Machine-learning estimates, not calculations

Task: estimate the ML-predicted HSE result for Cl on C's site next to F on C's site in 4H-SiC (P63mc).
Answer: binding energy of the complex (Cl(C)′ + F(C)^× -> (Cl(C)–F(C))′, positive means attraction) 1.81 eV

Q: What does ML-predicted HSE give for diffusion of interstitial Cr in monoclinic hafnium dioxide (P2_1/c) (q = +1)?
A: The migration barrier is 2.93 eV.

Task: estimate the estimated HSE result for a complex of substitutional Si on the O site and substitutional Ta on the Al site in sapphire (aluminium oxide).
Answer: binding energy of the complex (neutral pair from neutral constituents, positive means attraction) 4.82 eV